Properties predicted by machine learning for real and hypothetical materials.

rhombohedral HgBe₇Se₈ (R3m) by ML-G0W0 with spin-orbit coupling -> predicted electronic band gap 2.88 eV
trigonal Ba₆ThZr₂O₁₂ (P3m1) by ML-HSE06 hybrid DFT -> predicted electronic band gap 4.63 eV
Zr2H8CaHf8O6 (C2/c) by ML-HSE06 hybrid DFT -> predicted electronic band gap 0.00 eV
AuInS2 (P63/mmc) by ML-GW (G₀W₀@r2SCAN) -> predicted electronic band gap 1.94 eV
orthorhombic BaSrY₂S₅ (Pmn2₁) by ML-HSE06 hybrid DFT -> predicted electronic band gap 2.50 eV
trigonal Ca₂Ga₂Te₂S₃ (P3̄m1) by ML-HSE06 hybrid DFT -> predicted electronic band gap 2.02 eV
monoclinic Ag₂MgHfO₄ (C2/m) by ML-HSE06 hybrid DFT -> predicted electronic band gap 3.21 eV
triclinic C₁₉H₃₈O₇ (P1) by ML-GW (G₀W₀@r2SCAN) -> predicted electronic band gap 8.74 eV
monoclinic Co₃CdNi₄V₁₆O₄₈ (C2) by ML-HSE06 hybrid DFT -> predicted electronic band gap 3.20 eV
Hg2Al2O5 (Cc) by an ML model of an optimally tuned hybrid with spin-orbit coupling -> predicted electronic band gap 2.91 eV
orthorhombic SnSi₂O₅ (Pna2₁) by ML-HSE06 hybrid DFT -> predicted electronic band gap 4.46 eV
monoclinic Ga₃Ge₂As₁₅O₄₀ (C2/m) by ML-HSE06 hybrid DFT -> predicted electronic band gap 4.02 eV
TlAl2As3 (Cmc21) by ML-HSE06 hybrid DFT -> predicted electronic band gap 1.41 eV
trigonal HgPa₂Se₆ (P3̄1m) by ML-HSE06 hybrid DFT -> predicted electronic band gap 1.43 eV
monoclinic AgGaSb₂Si₅As₂ (P2₁/m) by ML-HSE06 hybrid DFT -> predicted electronic band gap 0.40 eV
rhombohedral CuPtO₃ (R3c) by ML-HSE06 hybrid DFT -> predicted electronic band gap 1.78 eV
cubic Mg₃CTe (Pm3̄m) by ML-HSE06 hybrid DFT -> predicted electronic band gap 1.71 eV
Sr3Sn2Se5 (P1) by ML-HSE06 hybrid DFT -> predicted electronic band gap 1.35 eV
tetragonal NaBaTeF (P4/nmm) by ML-HSE06 hybrid DFT -> predicted electronic band gap 3.22 eV
C12H12CdN4O5S (P-1) by ML-HSE06 hybrid DFT -> predicted electronic band gap 3.97 eV
triclinic C₂₄H₂₃BrO₃ (P1) by ML-HSE06 hybrid DFT -> predicted electronic band gap 3.94 eV
Sr4Sm4Ga3AlO16 (C2) by ML-HSE06 hybrid DFT (remark: 4f levels left out) -> predicted electronic band gap 5.43 eV
rhombohedral LaAlF₆ (R3̄m) by ML-HSE06+D3 -> predicted electronic band gap 9.52 eV
tetragonal Sc₅P₄ (I4/m) by ML-HSE06 hybrid DFT -> predicted electronic band gap 0.00 eV